At the ML-r2SCAN+rVV10 with HSE06 band edges level, Li replacing Cd in BeCdTe2 (space group I-42d, No. 122) (at the chemical potential limit most favorable to the defect) (remark: further charges may be stable) shows a formation energy ΔEf with the Fermi level at the center of the bandgap of -0.40 eV.
At the ML-r2SCAN+rVV10 with HSE06 band edges level, a Cd vacancy in ZnCd2TeSe2 (space group P3m1, No. 156) (at the chemical potential limit most favorable to the defect) (remark: further charges may be stable) shows a formation energy ΔEf with the Fermi level at the center of the bandgap of 1.08 eV.
At the ML-r2SCAN+rVV10 with HSE06 band edges level, Sb replacing Te in MgTe (space group P6_3mc, No. 186) (at the chemical potential limit most favorable to the defect) (remark: further charges may be stable) shows a formation energy ΔEf with the Fermi level at the center of the bandgap of 0.80 eV.
According to ML-r2SCAN+rVV10 with HSE06 band edges, Fe replacing Mg in CdMg3Te4 (space group P-43m, No. 215) (at the chemical potential limit most favorable to the defect) (remark: further charges may be stable) has a formation energy ΔEf with the Fermi level at the center of the bandgap of 0.54 eV.
According to an ML model of the study of a defect (r2SCAN+rVV10, against HSE06's band edges), Pb replacing Bi in Bi2Ca4O (space group I4/mmm, No. 139) (remark: further charges may be stable) has a defect formation energy at mid-gap under the most favorable growth conditions of 0.12 eV.
At the ML model of the study of a defect (r2SCAN+rVV10, against HSE06's band edges, with one trapped carrier's self-interaction removed) level, interstitial H in BaGe2S3 (space group P2_1/m, No. 11) (remark: further charges may be stable) shows a defect formation energy at mid-gap under the most favorable growth conditions of 1.43 eV.
At the ML-r2SCAN with HSE06 band edges level, vanadium replacing Y in Sc3YSe6 (space group P2_1/m, No. 11) (at the chemical potential limit most favorable to the defect) (remark: further charges may be stable) shows a formation energy ΔEf with the Fermi level at the center of the bandgap of 0.69 eV.
According to ML-r2SCAN+rVV10 with HSE06 band edges, F on Se's site in AgZnInSe3 (space group Cm) (in the growth that favours it most) (remark: further charges may be stable) has a formation energy ΔEf with the Fermi level at the center of the bandgap of 1.22 eV.
At the ML-r2SCAN with HSE06 band edges level, interstitial Li in Mo4Y2O15 (space group P2_1/c, No. 14) (at the chemical potential limit most favorable to the defect) (remark: further charges may be stable) shows a formation energy ΔEf with the Fermi level at the center of the bandgap of -0.46 eV.
According to ML-r2SCAN with HSE06 band edges, Al replacing Ge in Mg2Ge3O8 (space group C2/m, No. 12) (at the chemical potential limit most favorable to the defect) (remark: further charges may be stable) has a formation energy ΔEf with the Fermi level at the center of the bandgap of 0.56 eV.
At the ML-r2SCAN with HSE06 band edges level, Br replacing S in Li4P2S6 (space group P-3m1, No. 164) (at the chemical potential limit most favorable to the defect) (remark: further charges may be stable) shows a formation energy ΔEf with the Fermi level at the center of the bandgap of 1.68 eV.
According to ML-r2SCAN+rVV10 with HSE06 band edges, Mg on In's site in BiIn2GaS6 (space group P21/m) (in the growth that favours it most) (remark: further charges may be stable) has a formation energy ΔEf with the Fermi level at the center of the bandgap of 0.25 eV.
At the ML-r2SCAN with HSE06 band edges level, Al replacing Ti in TiSr6O8 (space group Fm-3m, No. 225) (at the chemical potential limit most favorable to the defect) (remark: further charges may be stable) shows a formation energy ΔEf with the Fermi level at the center of the bandgap of 0.61 eV.
At the ML model of the study of a defect (r2SCAN, against HSE06's band edges) level, interstitial P in ZrSi2O6 (space group C2/c) (remark: further charges may be stable) shows a defect formation energy at mid-gap under the most favorable growth conditions of 3.91 eV.
According to ML-r2SCAN with HSE06 band edges, F replacing O in TaLuO4 (space group P2/c, No. 13) (at the chemical potential limit most favorable to the defect) (remark: further charges may be stable) has a formation energy ΔEf with the Fermi level at the center of the bandgap of -0.73 eV.
According to ML-r2SCAN+rVV10 with HSE06 band edges, a Li antisite on the Rb site in InLiRb2As2 (space group Cmce, No. 64) (at the chemical potential limit most favorable to the defect) (remark: further charges may be stable) has a formation energy ΔEf with the Fermi level at the center of the bandgap of 0.57 eV.
According to ML-r2SCAN+rVV10 with HSE06 band edges, Al vacancy in InAl4As5 (space group Imm2) (in the growth that favours it most) (remark: further charges may be stable) has a formation energy ΔEf with the Fermi level at the center of the bandgap of 2.54 eV.
According to ML-r2SCAN+rVV10 with HSE06 band edges, Gd replacing Ag in In2AgAsS2 (space group I-4m2, No. 119) (at the chemical potential limit most favorable to the defect) (remark: further charges may be stable) has a formation energy ΔEf with the Fermi level at the center of the bandgap of 0.70 eV.
At the ML-r2SCAN+rVV10 with HSE06 band edges level, a Zn antisite on the Be site in Pd3Zn3BeK2S8 (space group P2_1/m, No. 11) (at the chemical potential limit most favorable to the defect) (remark: further charges may be stable) shows a formation energy ΔEf with the Fermi level at the center of the bandgap of 0.07 eV.
According to ML-r2SCAN with HSE06 band edges, a Ba vacancy in PdBaS (space group P2_13, No. 198) (at the chemical potential limit most favorable to the defect) (remark: further charges may be stable) has a formation energy ΔEf with the Fermi level at the center of the bandgap of 0.99 eV.
At the ML-r2SCAN with HSE06 band edges level, Ni replacing Sc in Sc2O3 (space group C2/m, No. 12) (at the chemical potential limit most favorable to the defect) (remark: further charges may be stable) shows a formation energy ΔEf with the Fermi level at the center of the bandgap of 0.40 eV.
At the ML-r2SCAN+rVV10 with HSE06 band edges level, F replacing S in Sn2S3 (space group Pnma, No. 62) (at the chemical potential limit most favorable to the defect) (remark: further charges may be stable) shows a formation energy ΔEf with the Fermi level at the center of the bandgap of 0.64 eV.
According to an ML model of the study of a defect (r2SCAN, against HSE06's band edges), interstitial H in GeO2 (space group Pca2_1, No. 29) (remark: further charges may be stable) has a defect formation energy at mid-gap under the most favorable growth conditions of -0.09 eV.
According to ML-r2SCAN with HSE06 band edges, Mg replacing Zn in ZnGeO3 (space group R-3c, No. 167) (at the chemical potential limit most favorable to the defect) (remark: further charges may be stable) has a formation energy ΔEf with the Fermi level at the center of the bandgap of 0.06 eV.
At the ML-r2SCAN+rVV10 with HSE06 band edges level, a Cs vacancy in AlCsSi3P4 (space group P2_1/m, No. 11) (at the chemical potential limit most favorable to the defect) (remark: further charges may be stable) shows a formation energy ΔEf with the Fermi level at the center of the bandgap of 0.57 eV.
At the ML-r2SCAN+rVV10 with HSE06 band edges level, Mg replacing Al in AlZnSbTe (space group R3m, No. 160) (at the chemical potential limit most favorable to the defect) (remark: further charges may be stable) shows a formation energy ΔEf with the Fermi level at the center of the bandgap of 0.43 eV.
At the ML-r2SCAN with HSE06 band edges level, B vacancy in BGeO3 (space group P-31m) (in the growth that favours it most) (remark: further charges may be stable) shows a formation energy ΔEf with the Fermi level at the center of the bandgap of 6.23 eV.
At the ML model of the study of a defect (r2SCAN+rVV10, against HSE06's band edges) level, interstitial H in Zn2In2Te5 (space group C2) (remark: further charges may be stable) shows a defect formation energy at mid-gap under the most favorable growth conditions of 1.71 eV.
According to ML-r2SCAN with HSE06 band edges, Cd vacancy in CdSiP2 (space group I-42d) (in the growth that favours it most) (remark: further charges may be stable) has a formation energy ΔEf with the Fermi level at the center of the bandgap of 1.60 eV.
At the ML model of the study of a defect (r2SCAN+rVV10, against HSE06's band edges) level, Se on Te's site in BaMg4Te5 (space group I-4m2) (remark: further charges may be stable) shows a defect formation energy at mid-gap under the most favorable growth conditions of 0.13 eV.
At the ML-r2SCAN with HSE06 band edges level, an O interstitial in Mo2ScRbO8 (space group P-3m1, No. 164) (at the chemical potential limit most favorable to the defect) (remark: further charges may be stable) shows a formation energy ΔEf with the Fermi level at the center of the bandgap of 2.35 eV.
According to ML-r2SCAN with HSE06 band edges, Zn replacing Hf in Hf4BaS9 (space group Pmmn, No. 59) (at the chemical potential limit most favorable to the defect) (remark: further charges may be stable) has a formation energy ΔEf with the Fermi level at the center of the bandgap of 1.48 eV.